Machine-learning estimates, not calculations

Task: estimate the ML-predicted r2SCAN+rVV10 result for R-3m Bi(01-12) on R-3 MgTiO3(01-12) (remark: this method failed a lab check: work of separation).
Answer: separation work 0.42 J/m2

Q: What does ML-predicted r2SCAN+rVV10 give for cubic TaN(100)/TiB2(0001)?
A: The separation work is 4.47 J/m2.